Estimates for ideal, clean interfaces

{"formula": "Pt(110)/InPO4(001) interface", "xc": "ML-estimated r2SCAN+rVV10", "remark": "this method failed a lab check: work of separation", "work of separation per unit area [J m-2]": 1.71}
{"formula": "NiSi2(110)/ScRh3(100) interface", "xc": "ML-estimated r2SCAN+rVV10", "work of separation per unit area [J m-2]": 4.52}
{"formula": "NbIr(101)/CaZnF4(101) interface", "xc": "ML-estimated r2SCAN+rVV10", "remark": "this method failed a lab check: work of separation", "work of separation per unit area [J m-2]": 1.84}
{"formula": "BaNbO3(110)/VB(111) interface", "xc": "ML-estimated r2SCAN+rVV10", "work of separation per unit area [J m-2]": 1.85}
{"formula": "Rb2O(111)/Ag2BaSnS4(100) interface", "xc": "ML-estimated r2SCAN+rVV10", "work of separation per unit area [J m-2]": 0.34}
{"formula": "YSF(0001)/SrZn2As2(0001) interface", "xc": "ML-estimated r2SCAN+rVV10", "work of separation per unit area [J m-2]": 0.81}
{"formula": "NdSe2(100)/Li2O(111) interface", "xc": "ML-estimated r2SCAN+rVV10", "work of separation per unit area [J m-2]": 0.41}
{"formula": "Ta2Ni(110)/TaO2(110) interface", "xc": "ML-estimated r2SCAN+rVV10", "work of separation per unit area [J m-2]": 3.13}
{"formula": "Fm-3m RbCl(100) on I41/a BaWO4(001)", "xc": "ML-estimated r2SCAN+rVV10", "work of separation per unit area [J m-2]": 0.33}
{"formula": "NiSi2(110)/BaSrTi2O6(110) [perovskite (100)] interface", "xc": "ML-estimated r2SCAN+rVV10", "remark": "this method failed a lab check: work of separation", "work of separation per unit area [J m-2]": 1.11}
{"formula": "Cu(100)/YSi(010) interface", "xc": "ML-estimated r2SCAN+rVV10", "work of separation per unit area [J m-2]": 2.29}
{"formula": "Pmmn RuB2(110) on I4/mmm TiAl3(112)", "xc": "ML-estimated r2SCAN+rVV10", "work of separation per unit area [J m-2]": 3.69}
{"formula": "MoSi2(001)/hexagonal MoTe2(0001) interface", "xc": "ML-estimated r2SCAN+rVV10", "remark": "this method failed a lab check: work of separation", "work of separation per unit area [J m-2]": 0.63}
{"formula": "Pm-3m HoRh(111) on Im-3m K(111)", "xc": "ML-estimated r2SCAN+rVV10", "work of separation per unit area [J m-2]": 1.07}
{"formula": "TiN(001) deposited on N-terminated Ti3AlN(001) (antiperovskite type)", "xc": "ML-estimated r2SCAN+rVV10", "remark": "this method has passed no lab check, and failed one on pairs that react", "interface separation energy [J m-2]": 2.65}
{"formula": "TaMoN(001)/ZnTe(100) interface", "xc": "ML-estimated r2SCAN+rVV10", "remark": "this method failed a lab check: work of separation", "work of separation per unit area [J m-2]": 1.02}
{"formula": "Ru(10-11)/Ca3PN(100) interface", "xc": "ML-estimated r2SCAN+rVV10", "remark": "this method failed a lab check: work of separation", "work of separation per unit area [J m-2]": 2.14}
{"formula": "Dy(0001)/BP(111)B interface", "xc": "ML-estimated r2SCAN+rVV10", "remark": "this method failed a lab check: work of separation", "work of separation per unit area [J m-2]": 3.64}
{"formula": "Pt3Si(10-1)/hexagonal La(0001) interface", "xc": "ML-estimated r2SCAN+rVV10", "work of separation per unit area [J m-2]": 3.94}
{"formula": "P63/mmc Ti2AlN(0001) on Pnma Ru4Si3(001)", "xc": "ML-estimated r2SCAN+rVV10", "work of separation per unit area [J m-2]": 5.08}
{"formula": "Sr2Ru3O10(10-1)/IrGe(001) interface", "xc": "ML-estimated r2SCAN+rVV10", "work of separation per unit area [J m-2]": 2.03}
{"formula": "Cmcm YGe3(010) on I41/a SrMoO4(101)", "xc": "ML-estimated r2SCAN+rVV10", "remark": "this method failed a lab check: work of separation", "work of separation per unit area [J m-2]": 1.01}
{"formula": "NaRhO2(10-14)/TiO2(110) [P42/mnm] interface", "xc": "ML-estimated r2SCAN+rVV10", "work of separation per unit area [J m-2]": 1.07}
{"formula": "P-43m Cu3TaS4(110) on F-43m GaN(110)", "xc": "ML-estimated r2SCAN+rVV10", "work of separation per unit area [J m-2]": 1.06}